Machine-learning estimates, not calculations

Within estimated r2SCAN+rVV10, sodium bismuthate (0001) covered by ScNi2(111) (remark: this method failed a lab check: work of separation) is found to have a work of separation of 5.2 J m-2. Within estimated r2SCAN+rVV10, I4/mcm CuAl2(101) on Fm-3m Cu(111) is found to have a work of separation of 2.9 J m-2. P6/mmm TiB2(0001) on R-3m Ba3Nb2O8(01-12) was studied in estimated r2SCAN+rVV10 (remark: this method failed a lab check: work of separation), where its work of separation equals 1.8 J m-2. zinc selenide (100) covered by AlGaAs2(001) [zincblende (100)] was studied in estimated r2SCAN+rVV10, where its work of separation equals 1.8 J m-2. Within estimated r2SCAN+rVV10, chromium monoboride (111) covered by platinum manganese (001) is found to have a work of separation of 4 J m-2. Within estimated r2SCAN+rVV10, Pm-3m ZrRh3(100) on Fm-3m LiF(100) (remark: this method failed a lab check: work of separation) is found to have a work of separation of 0.9 J m-2. the zirconium carbide (110)/aluminum(111) interface was studied in estimated r2SCAN+rVV10 (remark: this method has passed no lab check, and failed one on pairs that react), where its work of separation equals 3.8 J m-2. Within estimated r2SCAN+rVV10, Pm-3m K3AuO(100) on I4/mmm BaO2(110) is found to have a work of separation of 0.3 J m-2. Within estimated r2SCAN+rVV10, P6/mmm BaAg5(0001) on Im-3m Fe(100) is found to have a work of separation of 2.1 J m-2. titanium(III) oxide (0001) covered by vanadium dihydride (111) was studied in estimated r2SCAN+rVV10, where its work of separation equals 1.8 J m-2. Within estimated r2SCAN+rVV10, lanthanum tristannide (100) covered by zirconium(10-10) is found to have a work of separation of 2.9 J m-2. the Al-terminated titanium aluminum carbide 312 (0001)/rhodium(111) interface was studied in estimated r2SCAN+rVV10 (remark: this method has passed no lab check, and failed one on pairs that react), where its work of separation equals 4.9 J m-2. lithium chloride (100) covered by indium fluoride (10-14) was studied in estimated r2SCAN+rVV10, where its work of separation equals 0.7 J m-2. Within estimated r2SCAN+rVV10, ruthenium(10-11) covered by TbHg(110) is found to have a work of separation of 3.7 J m-2. Within estimated r2SCAN+rVV10, red lead (110) covered by potassium hexachloropalladate(IV) (111) is found to have a work of separation of 0.3 J m-2. platinum manganese (101) covered by V3Ge(110) was studied in estimated r2SCAN+rVV10, where its work of separation equals 4.3 J m-2. I4/mmm CaO2(001) on R-3m BaGeF6(10-10) was studied in estimated r2SCAN+rVV10, where its work of separation equals 0.4 J m-2. Within estimated r2SCAN+rVV10, Nb3B4(001) covered by Nb3Au(100) is found to have a work of separation of 4.6 J m-2. TbZn(100) covered by LaGa2(0001) was studied in estimated r2SCAN+rVV10, where its work of separation equals 2.7 J m-2. Within estimated r2SCAN+rVV10, Fd-3m HfW2(110) on Pm-3m MgPd(110) is found to have a work of separation of 3.5 J m-2. magnesium antimonate (001) covered by Ca3BiN(100) was studied in estimated r2SCAN+rVV10, where its work of separation equals 2.9 J m-2. TaMoN(001) covered by titanium(0001) was studied in estimated r2SCAN+rVV10, where its work of separation equals 3.4 J m-2. the Sc-terminated scandium diboride (11−21)/iridium(001) interface was studied in estimated r2SCAN+rVV10 (remark: this method has passed no lab check, and failed one on pairs that react), where its work of separation equals 4.2 J m-2. Within estimated r2SCAN+rVV10, zinc germanium nitride (100) covered by palladium(100) (remark: this method failed a lab check: work of separation) is found to have a work of separation of 2.6 J m-2.